compound	space group	theory	result
RbF·H2O	Cm	ML-r²SCAN+rVV10	bulk modulus 24.7 GPa
Sm18Os4As17 (0001)	P3m1	ML-DFT (r2SCAN)	surface energy 1.01 J/m²